Output of a DFT surrogate for real and hypothetical materials (not calculations).

When a-(HfO2)0.722(ZrO2)0.155(SiO2)0.093(Al2O3)0.031 is calculated with ML-r2SCAN with HSE06's shift (remark: a learned potential made the glass; this method failed a lab check), the predicted band gap energy by the Tauc method is 5.4 eV.
We ran ML-r2SCAN+rVV10 with HSE06 band edges on Cu3Au(111) on In2O3(110) (bixbyite structure) and found that its Schottky barrier Φn is 0.1 eV.
We ran ML-r2SCAN+rVV10 on an AuIn2(111) contact to monolayer PbI2 and found that its energy per unit area to separate the interface into unrelaxed slabs is 0.2 J m-2.
When TaRuOsIn in F-43m, No. 216 is calculated with ML-r2SCAN+rVV10, the B0 is 260 GPa.